## In14PbBi in P4/mmm, tetragonal
ML-r2SCAN results
imaginary dielectric function ε2 (interband only) at 1.25 eV: 47

## Ag3CZn4 in I4/mmm, tetragonal
ML-r2SCAN results
imaginary dielectric function ε2 (interband only) at 1.25 eV: 23

## Ti3Ag2Ge3 in C2/m, monoclinic
ML-r2SCAN results
imaginary dielectric function ε2 (interband only) at 1.25 eV: 28

## Ba2In6Al3 in P-62m, hexagonal
ML-r2SCAN results
imaginary dielectric function ε2 (interband only) at 1.25 eV: 37

## Ti2Ta2CrC5 in R3m, rhombohedral
ML-r2SCAN results
imaginary dielectric function ε2 (interband only) at 1.25 eV: 26

## Hf2InN in P63/mmc
ML-r2SCAN results
imaginary dielectric function ε2 (interband only) at 1.25 eV: 24

## Ba6Re3Ni6Sb8 in P3m1, trigonal
ML-r2SCAN results
imaginary dielectric function ε2 (interband only) at 1.25 eV: 13

## CuSc in P4/mmm
ML-r2SCAN results
imaginary dielectric function ε2 (interband only) at 1.25 eV: 10

## TiTaMnPd in P-43m
ML-r2SCAN results
imaginary dielectric function ε2 (interband only) at 1.25 eV: 35

## RhW7S16 in Amm2
ML-r2SCAN results
imaginary dielectric function ε2 (interband only) at 1.25 eV: 3.3

## La2Ag3Pd12RhSe25 in P63mc, hexagonal
ML-r2SCAN results
imaginary dielectric function ε2 (interband only) at 1.25 eV: 17

## BaCu2GaGe in I4mm, tetragonal
ML-r2SCAN results
imaginary dielectric function ε2 (interband only) at 1.25 eV: 19

## CaMnPd in Imma, orthorhombic
ML-r2SCAN results
imaginary dielectric function ε2 (interband only) at 1.25 eV: 27

## BaIr2Zn2C in P4/mmm, tetragonal
ML-r2SCAN results
imaginary dielectric function ε2 (interband only) at 1.25 eV: 21

## Hf6Zr4Sb25Mo5 in I4/m, tetragonal
ML-r2SCAN results
imaginary dielectric function ε2 (interband only) at 1.25 eV: 24

## ScIrNi2 in P4/mmm, tetragonal
ML-r2SCAN results
imaginary dielectric function ε2 (interband only) at 1.25 eV: 34

## PdSn2N2 in Cc, monoclinic
ML-r2SCAN results
imaginary dielectric function ε2 (interband only) at 1.25 eV: 12

## Sc2CoZn5 in Cmcm, orthorhombic
ML-r2SCAN results
imaginary dielectric function ε2 (interband only) at 1.25 eV: 38

## Mg2Ni3Pt in R-3m, rhombohedral
ML-r2SCAN results
imaginary dielectric function ε2 (interband only) at 1.25 eV: 32

## AlZnBi4SN2 in P4/mmm, tetragonal
ML-r²SCAN+rVV10 results
imaginary dielectric function ε2 (interband only) at 1.25 eV: 14

## CaCu3Sc4 in Pmmm, orthorhombic
ML-r2SCAN results
imaginary dielectric function ε2 (interband only) at 1.25 eV: 18

## Rh3Be in Cmcm, orthorhombic
ML-r2SCAN results
imaginary dielectric function ε2 (interband only) at 1.25 eV: 56

## Ca3MgSn in Cmcm
ML-r2SCAN results
imaginary dielectric function ε2 (interband only) at 1.25 eV: 22

## BiCa4Au5 in P4/mmm, tetragonal
ML-r2SCAN results
imaginary dielectric function ε2 (interband only) at 1.25 eV: 16